Machine-learning estimates, not calculations

crystal, method, remark, work of separation W_sep [J/m2]
film of hexagonal SrPd₅(10-10) on monoclinic Y₂Si₂O₇(010), ML-estimated r2SCAN+rVV10, this method failed a lab check: work of separation, 1.19
film of orthorhombic CoGe₂(111) on tetragonal Sn(110), ML-estimated r2SCAN+rVV10, -, 1.6
F-43m BeSe(111)A on R-3m GeSb2Te4(0001), ML-estimated r2SCAN+rVV10, -, 0.3
film of hexagonal Mg(0001) on rhombohedral Ti₈C₅(0001), ML-estimated r2SCAN+rVV10, -, 3.08